A fitted model's guesses.

[ML-r2SCAN+rVV10] orthorhombic ordered SnSe₀.₅S₀.₅ (Pmc2₁, #26), neutral S vacancy, S-rich: change in total magnetization = 0.00 μB
[ML-r2SCAN+rVV10] CdSe (P63mc), neutral Cd vacancy, Cd-rich: change in total magnetization = 0.00 μB
[ML-r²SCAN] tetragonal Hf₁₁Ge₁₀ (I4/mmm, #139), neutral Hf vacancy, Hf-rich: change in total magnetization = 0.00 μB
[ML-r²SCAN] Sr7Sc2Ti7C16 (P-62m), neutral Ti vacancy, Ti-rich: change in total magnetization = 0.01 μB
[ML-r²SCAN] monoclinic Cu₅Si₂Te₇ (Cc, #9), neutral Te vacancy, Te-rich: change in total magnetization = -0.01 μB
[ML-r2SCAN+rVV10] Rb10Se4S (I4/m), neutral Se vacancy, Se-rich: change in total magnetization = 0.00 μB
[ML-r²SCAN] orthorhombic MnGeN₂ (Pna2₁, #33), neutral N vacancy, N-rich: change in total magnetization = 1.02 μB
[ML-r2SCAN+U+rVV10] orthorhombic CoMoTiO₆ (P2₁2₁2, #18), neutral Ti vacancy, Ti-rich: change in total magnetization = 1.77 μB